Ba₃CeRuO₆ (space group P1, No. 1) by ML-HSE06 hybrid DFT => estimated energy band gap 1.77 eV